Estimated by a model fitted to DFT

monoclinic HfO2, complex of an In_Hf substitution and an O_i interstitial | ML-HSE06 (remark: shallow levels aren't counted) | ε(+2/+1) measured down from the conduction band edge 5.35 eV
wurtzite GaN, complex of the K interstitial and the Be interstitial at nearest-neighbour separation | estimated HSE06 (remark: shallow levels aren't counted) | ε(+3/+1) above the valence band maximum 2.89 eV
α-Al2O3, nearest-neighbour pair of Sb substituting for Al and the Li_i defect | surrogate HSE06 | binding energy (positive if they attract) (Sb_Al(0) + Li_i(+1) → Sb_Al–Li_i(+1)) 0.31 eV
MoS2, 0 state of interstitial W atoms, bulk 2H | surrogate r2SCAN | migration barrier 1.42 eV
4H-SiC, +3 state of interstitially diffusing Sc | ML-predicted r2SCAN | migration barrier 2.3 eV
monoclinic ZrO2, nearest-neighbour pair of an empty Zr lattice site and P at a site normally held by Zr | ML-estimated HSE06 | complex binding energy, P_Zr(+1) + v_Zr(-4) → P_Zr–v_Zr(-3) 2.02 eV
HfZrO4 [Pc], tantalum substituting for zirconium beside substitutional silicon on the hafnium sublattice, an ordered alloy | estimated HSE06 | defect-pair binding energy for Si_Hf(-1) + Ta_Zr(0) → Si_Hf–Ta_Zr(-1) 0.39 eV
C [Fd-3m], first-neighbour pair formed by an interstitial Ni atom and interstitial Cr | surrogate HSE06 | binding energy, neutral complex from neutral partners 2.65 eV
diamond-cubic Ge [Fd-3m], N on Ge's site next to Pd on Ge's site | ML-HSE06 | stabilization energy of the pair in N_Ge(+1) + Pd_Ge(0) → N_Ge–Pd_Ge(+1) 1.13 eV
InGaZnO4 [P2/m], tin atom occupying an indium site paired with tantalum in place of one zinc atom, an ordered alloy | ML-predicted HSE06 | energy gain upon Sn_In(+1) + Ta_Zn(+1) → Sn_In–Ta_Zn(+2) -0.27 eV
anatase TiO2, Se at a site normally held by O immediately neighbouring substitutional Ta on the Ti site | ML-HSE06 (remark: shallow levels aren't counted) | +5/+3 level, VBM-referenced 1.49 eV
AlN [P63mc], Hf_Al + V_Al complex carrying total charge -2, wurtzite | ML-predicted r2SCAN | long-range migration barrier 2.81 eV
zinc-blende ZnS, Mg on Zn's site next to Na on Zn's site | estimated HSE06 | association energy for Mg_Zn(0) + Na_Zn(-1) + h⁺ → Mg_Zn–Na_Zn(0) 0.09 eV
zinc-blende InP [F-43m], As at an In site paired with an extra, interstitial Mn atom | ML-HSE06 | binding energy of the complex formed via As_In(+1) + Mn_i(+1) → As_In–Mn_i(+2) 0.36 eV
Ga2O3 [C2/m], vacancy-assisted Te on O sites (with V_O) in the +2 charge state, β-phase | ML-predicted HSE06 | migration barrier 2.87 eV
bromellite (BeO), substitutional Ag on the Be sublattice paired with a Ge atom occupying a Be site | ML-predicted HSE06 (remark: shallow levels aren't counted) | ε(+1/-1) − E_V 5.63 eV
alpha-quartz SiO2, Ge at a Si site paired with a N_i interstitial | estimated HSE06 (remark: shallow levels aren't counted) | transition level above valence band (+1/0) 2.61 eV
wurtzite ZnO, Mg on Zn's site next to interstitial Be | ML-predicted HSE06 | binding energy for E_F pinned at the valence band's top 0.02 eV
h-BN, first-neighbour pair formed by Be on the B sublattice and the P_N substitutional defect | ML-HSE06 (remark: shallow levels aren't counted) | (0/-1) level measured from the valence band maximum 2.49 eV
zinc-blende GaAs, Li in place of one Ga atom next to Ti on the Ga site | ML-HSE06 | E_B (neutral) 1.04 eV
SnO2 [P42/mnm], Co on interstitial sites in charge state +1, rutile | ML-HSE06 | migration barrier 0.51 eV
CaF2 [Fm-3m], C-on-F substitution adjacent to the Ca monovacancy | ML-HSE06 (remark: shallow levels aren't counted) | (+4/+3) level measured from the valence band maximum 1.63 eV
zinc-blende BAs, diffusing N interstitials [+3] | ML-HSE06 | migration energy 1.79 eV
AlAs [F-43m], Ca interstitial in the +2 charge state, zinc-blende | ML-HSE06 | migration barrier 1.58 eV
diamond cubic Si [Fd-3m], first-neighbour pair formed by the Co_i defect and Si at an interstitial site | ML-predicted HSE06 | complex binding energy for total charge 0 1.56 eV
WS2, In(i) with charge +1, bulk 2H | ML-r2SCAN | rate-limiting migration barrier 1.32 eV
bixbyite In2O3, B on the In site paired with a Ca_In substitution | estimated HSE06 | binding energy (attraction positive) for B_In(+1) + Ca_In(+1) → B_In–Ca_In(+2) 0.7 eV
β-Si3N4, Cd substituting for Si and the Al_Si substitutional defect side by side | ML-HSE06 | binding energy of the -1 complex 0.3 eV
rhombohedral LaAlO3, In substituting for La as a nearest neighbour of substitutional Ge on the Al site | estimated HSE06 | binding energy with the Fermi level at the valence band's top -0.08 eV